Surrogate-model predictions

formula  symmetry  case  method  remark  result
4H-SiC  P63mc, #186  Ba replacing C complexed with Al replacing Si  surrogate HSE06 hybrid DFT  shallow levels aren't counted  (-1/-2) thermodynamic transition level above the valence band edge 2.64 eV
hexagonal La2O3  P-3m1  C on O's site next to C on O's site  ML-estimated HSE06 hybrid DFT  -  binding energy (neutral pair from neutral constituents, positive means attraction) 3.75 eV
wurtzite GaN  P63mc  interstitial Cu next to interstitial K  ML-predicted HSE06 hybrid DFT  shallow levels aren't counted  (+3/+2) thermodynamic transition level above the valence band edge 0.09 eV
cubic BAs  F-43m  Hf on B's site next to a vacancy of As  surrogate HSE06 hybrid DFT  -  binding energy (neutral pair from neutral constituents, positive means attraction) 3.16 eV